Estimates, from a fitted model

Columns: ML-estimated Debye temperature [K]; ML-estimated formation enthalpy [eV per atom]; ML-estimated atomic volume [Å³]
Sr2Mn3Se6S18: 216 -0.55 23.9
La6MgAl5: 248 -0.42 28.0
Mn2IrS: 288 -0.50 14.21
PPd: 295 -0.49 15.45
TaMoSi: 416 -0.54 15.11
TaCuAgO4: 296 -1.8 12.20
La5Ho6In10Rh8: 207 -0.76 23.0
Hf5Sn3Te: 237 -0.65 21.6
LaCeSb2: 214 -1.3 33.3
Zr0.18Ta0.82: 235 -0.02 19.07
K0.95Co0.186Ni1.674Se2: 193 -0.63 21.0
Fe3Ni4Si: 425 -0.25 11.48
W7Mn3: 346 0.06 14.61
In3Ag3Sn4Se7S3: 179 -0.45 24.8
As7Ho2Ni12 (P-6): 337 -0.58 13.66
Mg0.77Li0.23: 409 -0.06 22.1